Estimated by a model fitted to DFT

Within ML-estimated HSE06, substitutional Sb on the Ga sublattice paired with a V_As vacancy in zinc-blende GaAs (F-43m) is found to have a binding energy (positive if they attract) (Sb_Ga(+2) + v_As(-1) + 2 e⁻ → Sb_Ga–v_As(-1)) of 1.88 eV. Within ML-HSE06, a complex of a K_Ge substitution and an extra, interstitial manganese atom in SiGe, ordered as zinc blende (the real alloy is random) is found to have a binding energy (positive if they attract) (Fermi level at the valence band's top) of 0.7 eV. Br on the Si sublattice and Cl occupying one C site on neighbouring sites in 4H-SiC (P63mc) was studied in surrogate HSE06, where its association energy for Br_Si(+1) + Cl_C(+1) → Br_Si–Cl_C(+2) equals 2.46 eV. The nearest-neighbour pair of a vacancy left by a missing B atom and O on the As sublattice in zinc-blende BAs was studied in ML-predicted HSE06, where its energy released by the reaction O_As(+1) + v_B(0) → O_As–v_B(+1) equals 1.52 eV.